Estimates, from a fitted model

compound | ML-estimated energy gap [electron-volts]
Se5SrZn4 2.54
Sn0.39Ge0.61Se 0.96
N6 Pr2 Zr3 (C2/m) 1.71
Na1 Ni7 O8 3.56
Cl4 Tl2 Zn1 4.14
Cs1 P1 S7 Sm2 2.88
Tb6Ag3O10Cl 3.38
RbCl0.5Br0.5 7.47